Estimates, from a fitted model

# ML-estimated band gap [eV]
Ag2Rb2S10TiTm4, 1.63
BaTl2GeS4, 2.55
NbO0.89N0.3P0.7, 1.03
Co5Eu3MgO19V3, 2.04
HgSe2Sr (space group Pmc2_1, orthorhombic), 1.60
CeTlSiSe4, 1.99
LiMnP, 1.11
Gd0.61Sc1.39Se3 (space group Cmcm, orthorhombic), 1.12
CaMn2N2, 1.24
RbIn5Cd4Te12, 1.37
Bi3O6PbRb, 2.51
Ba2Y2MoO8, 2.86
K0.75Rb0.25ScSe2O6, 5.13
Ca6HfTe8, 1.68
GdN0.92O0.08, 1.44
CsPrSe2, 2.92